Estimates, from a fitted model

For each compound: ML-estimated Debye θ [K]; ML-estimated enthalpy of formation ΔH_f [eV/atom]; ML-estimated mean atomic volume [Å³]
Ge$_{4}$Sb$_{2}$S$_{7}$, 223 -0.37 24.3
Na$_{2}$MgSi (No. 225), 369 -0.18 24.1
Ho0.92Gd0.08Cr2Si2, 435 -0.52 16.24
Y$_{3}$ReZn$_{7}$, 292 -0.36 18.69
SrEu$_{2}$NiO$_{5}$ (No. 71), 367 -2.88 13.29
NdZnAsS, 299 -1.38 22.3
EuMn$_{2}$Pt$_{2}$ (No. 164), 212 -0.69 18.93
Hf$_{3}$Nb$_{2}$Zn$_{3}$, 287 -0.22 18.13
ErSnPt, 252 -1.11 21.0
YHo$_{2}$Ge$_{2}$, 296 -0.95 24.0
Nb$_{0.8}$Rh$_{0.1}$Co$_{0.9}$Sb, 362 -0.38 17.87
Ba$_{2}$HRhS$_{4}$, 230 -1.38 23.5
W2Re3Al2, 377 -0.22 14.76
CaIn$_{12}$Os$_{4}$, 243 -0.13 21.9
ScSe$_{3}$, 233 -1.26 23.0
Na$_{6}$ZnMo$_{2}$O$_{10}$, 368 -2.05 13.77
Ni$_{2}$Si$_{0.92}$Ge$_{0.08}$O$_{4}$, 663 -2.04 9.61
Cr$_{5}$Ga$_{8}$, 344 -0.12 14.52
Mo0.08V0.92 (Im-3m), 390 -0.04 13.92
Fe$_{0.67}$Ti$_{0.33}$, 490 -0.28 12.93
K2Ti2Sb2O, 194 -1.23 24.3
TlAl, 131 0.09 23.2
CsRe$_{2}$O$_{6}$, 306 -1.81 14.83
NdGaCu, 261 -0.50 20.3